The numbers that follow are not calculations or measurements: all are machine-learned estimates of what the specified method would give. Some random noise has been added.

System: Sb on a host lattice site sitting between the Mo3Ge (A15) film and the Ge(111) surface (remark: an idealized interface); functional: surrogate r²SCAN; interfacial dopant segregation energy: -1.51 eV.
Checked the surrogate r²SCAN dopant segregation energy (best interface site relative to the semiconductor interior, negative if the interface is preferred) for substitutional Mg at the Si(110) face beneath a layer of Sc3In (remark: an idealized interface) and got -2.6 eV.
The dopant segregation energy (best interface site relative to the semiconductor interior, negative if the interface is preferred) that surrogate r²SCAN assigns to an extra Ni atom between lattice sites at the junction of amorphous ZrN0.19O1.71 and SiGe3(001) (remark: an idealized interface; a learned potential made the glass) is about -0.76 eV.
Our surrogate r²SCAN estimate of the segregation energy (final minus initial energy as the dopant leaves the semiconductor interior for the best interface site) for N substituting for Ge at an interface site in the Li/Ge(001) stack (remark: an idealized interface) is -4.70 eV.
The surrogate r²SCAN prediction for the dopant segregation energy of one Na atom in an interstitial position at the YIr/Si(001) interface (remark: an idealized interface) is -1.5 eV.
Surrogate r²SCAN | one Ta atom in an interstitial position placed at the amorphous Tm0.7Al0.3O0.91N0.39-on-SiGe3(001) interface (remark: an idealized interface; a learned potential made the glass) | dopant segregation energy (best interface site relative to the semiconductor interior, negative if the interface is preferred) | -6.6 eV
